According to ML-r2SCAN+rVV10 with HSE06 band edges, the LiF (001)–Li (110) interface has an electron barrier height of 3.80 eV.
At the ML-r2SCAN level, α-KLuW shows a bulk modulus K of 105 GPa.
At the ML-r2SCAN level, NiScMg₃ (Cc) shows an E_form of -0.13 eV per atom.
At the ML-r2SCAN+rVV10 level, SnRh₂Al (11-22) (P6₃/mmc) shows a work function Φ of 4.56 eV.